ML-DFT-r2SCAN predicts that Sc₃RuC₄/gallium arsenide (100) has a specific interface energy γ_i of -0.31 J/m².
ML-DFT-r2SCAN gives calcium monosilicide/N-terminated diamond (100) a specific interface energy γ_i of 1.94 J/m².
ML-DFT-r2SCAN gives erbium monosulfide/gallium nitride (0001) a specific interface energy γ_i of 0.60 J/m².
ML-DFT-r2SCAN gives Ag₃Sn/germanium (100) a specific interface energy γ_i of 0.69 J/m².
ML-DFT-r2SCAN gives titanium silicon carbide/β-Ga₂O₃ (001) a specific interface energy γ_i of -2.74 J/m².
ML-DFT-r2SCAN gives TiCu₂Al/silicon (111), with segregated S a specific interface energy γ_i of 0.44 J/m².
ML-DFT-r2SCAN predicts that Nb₃Au₂/indium phosphide (100) has a specific interface energy γ_i of -0.04 J/m².
ML-DFT-r2SCAN predicts that hafnium carbide/gallium nitride (0001̄) has a specific interface energy γ_i of -0.41 J/m².
ML-DFT-r2SCAN gives cobalt aluminide/InAlAs₂ (001) a specific interface energy γ_i of 1.39 J/m².
ML-DFT-r2SCAN gives titanium carbide/Ga₂AsP (001) a specific interface energy γ_i of 0.58 J/m².
ML-DFT-r2SCAN gives molybdenum disilicide/CdZnTe₂ (001) a specific interface energy γ_i of 2.01 J/m².
ML-DFT-r2SCAN predicts that nickel diarsenide/aluminum phosphide (001) has a specific interface energy γ_i of 1.11 J/m².
ML-DFT-r2SCAN gives RhO2 on BeTe(110) a specific interface energy γ_i of -4.36 J/m².
ML-DFT-r2SCAN gives copper diselenide/silicon (110) a specific interface energy γ_i of 0.05 J/m².
ML-DFT-r2SCAN predicts that copper dialuminide/6H-SiC (0001̄) has a specific interface energy γ_i of 1.61 J/m².
ML-DFT-r2SCAN gives VNi2 on ZnSe(001) a specific interface energy γ_i of 1.32 J/m².
ML-DFT-r2SCAN predicts that nickel disilicide/aluminum phosphide (110) has a specific interface energy γ_i of 1.02 J/m².
ML-DFT-r2SCAN gives titanium monotelluride/silicon (111), with segregated Se a specific interface energy γ_i of 0.13 J/m².
ML-DFT-r2SCAN gives IrSn2 on AlGaN2(000-1) a specific interface energy γ_i of 2.19 J/m².
ML-DFT-r2SCAN gives bismuth/gallium nitride (0001) a specific interface energy γ_i of 1.40 J/m².
ML-DFT-r2SCAN predicts that NbPd₃/boron arsenide (001) has a specific interface energy γ_i of 0.84 J/m².
ML-DFT-r2SCAN gives lithium/aluminum antimonide (110) a specific interface energy γ_i of -2.26 J/m².
ML-DFT-r2SCAN predicts that PtZn/silicon (111), with segregated Al has a specific interface energy γ_i of 0.08 J/m².
ML-DFT-r2SCAN gives Hf₂Au/F-terminated diamond (111) a specific interface energy γ_i of -4.24 J/m².
ML-DFT-r2SCAN predicts that CaAg/O-terminated diamond (111) has a specific interface energy γ_i of -4.28 J/m².
ML-DFT-r2SCAN gives Mo₃Ga/β-Ga₂O₃ (001) a specific interface energy γ_i of 1.90 J/m².
ML-DFT-r2SCAN gives YCu₅/silicon (111) a specific interface energy γ_i of 0.26 J/m².
ML-DFT-r2SCAN gives ZrIr3 on In2AsP(001) a specific interface energy γ_i of 0.46 J/m².
ML-DFT-r2SCAN predicts that WIr on AlSb(001) has a specific interface energy γ_i of 0.74 J/m².
ML-DFT-r2SCAN predicts that Ti₃Pt₅/CdZnTe₂ (110) has a specific interface energy γ_i of 1.00 J/m².
ML-DFT-r2SCAN predicts that PdCu/zinc sulfide (001) has a specific interface energy γ_i of 0.96 J/m².
ML-DFT-r2SCAN predicts that Pd₂Ga/silicon (110) has a specific interface energy γ_i of 0.34 J/m².